Estimates, from a fitted model

Columns: ML-estimated band-gap energy [electron volts]; ML-estimated enthalpy of formation from the elements [eV/atom]; ML-estimated melting temperature [K]; ML-estimated bulk modulus [GPa]; ML-estimated thermal conductivity [W/(cm K)]
NaPrSe2 = 2.76, -1.90, 1627, 38, 0.023
Cd9Sb2As8 = 0.56, -0.11, 864, 54, 0.012
NaRb<sub>2</sub>S<sub>4</sub>V = 2.18, -1.25, 987, 19, 0.009
Zn3Cd2Ag2SnS8 = 2.07, -0.67, 1292, 59, 0.012
Cs2NaYb0.98Pb0.02Cl6 = 3.87, -2.45, 1048, 22, 0.009
LiAsP<sub>2</sub>S<sub>6</sub> = 2.50, -0.49, 692, 17, 0.016
Ca<sub>2</sub>Mn<sub>2</sub>Sb<sub>2</sub>O = 0.79, -1.28, 1472, 52, 0.024
Bi3SbTe7 = 0.18, -0.14, 849, 38, 0.011
Gd(NaS)<sub>3</sub> = 3.37, -1.70, 1377, 39, 0.019
O<sub>0.06</sub>N<sub>0.94</sub> = 6.10, 0.33, 103, 4.3, 0.015
VCoSe<sub>4</sub> = 0.44, -0.57, 1104, 54, 0.026
S2Pb3ICl = 1.86, -0.70, 897, 28, 0.0041
KNb0.91Ta0.09O3 = 3.20, -2.80, 1603, 130, 0.041
Tl<sub>2</sub>Gd<sub>2</sub>Bi<sub>2</sub>Se<sub>9</sub> = 0.69, -0.89, 1142, 39, 0.0057
Ta<sub>5.25</sub>Nb<sub>1.75</sub>Cu<sub>3</sub>O<sub>19</sub> = 2.18, -2.61, 1718, 170, 0.024
Ca<sub>0.2</sub>Ba<sub>1.612</sub>H<sub>2.618</sub>Br = 3.18, -1.20, 1079, 30, 0.015
Ba<sub>3</sub>Sb<sub>2</sub>Te<sub>2</sub>O<sub>12</sub> = 3.71, -2.15, 1523, 60, 0.016
Tl<sub>9</sub>Cd<sub>6</sub>Te<sub>9</sub>P<sub>7</sub> = 0.81, -0.23, 851, 32, 0.0061
Ca2AlFeS5 = 1.50, -1.62, 1450, 57, 0.017
Gd<sub>3</sub>TaS<sub>3</sub>O<sub>4</sub> = 2.43, -3.00, 1984, 110, 0.012
Lu<sub>2</sub>ZnS<sub>4</sub> = 2.75, -1.91, 1810, 77, 0.032
Ga<sub>2</sub>PtPbSe<sub>6</sub> = 1.46, -0.54, 1064, 40, 0.009
Sm4Ru3O12 = 0.46, -2.60, 1949, 180, 0.032
Zn<sub>0.09</sub>Ga<sub>2.91</sub>O<sub>4</sub> = 4.90, -2.24, 1881, 190, 0.09
Ba<sub>0.97</sub>Sr<sub>0.03</sub>As<sub>3</sub> = 0.88, -0.71, 1260, 36, 0.010
K<sub>2</sub>Zn<sub>6</sub>S<sub>7</sub> = 3.42, -1.12, 1365, 44, 0.023
Na0.06Li0.94AlSi2O6 = 8.45, -3.17, 1642, 140, 0.059
Zr2Si3Ag4O12 = 3.57, -2.44, 1496, 110, 0.014
Bi<sub>2</sub>Te<sub>2.9</sub>Se<sub>0.1</sub> = 0.19, -0.16, 853, 35, 0.012
SrGd<sub>2</sub>MgO<sub>5</sub> = 5.33, -3.49, 2209, 130, 0.019
CsNb(CuS<sub>2</sub>)<sub>2</sub> = 2.43, -0.98, 1223, 26, 0.013